Q: What does ML-r2SCAN shifted to the HSE06 gap give for Sr2CaV2O8 (R-3m)?
A: The birefringence at long wavelengths is 0.031.

Q: What does ML-r2SCAN shifted to the HSE06 gap give for RbLu(SO4)2 (P312)?
A: The birefringence at long wavelengths is 0.0197.